Compound	Space group	Theory	Interband ε2 at 3 eV
Mn4AlSnN2	Amm2	ML-r²SCAN	13.4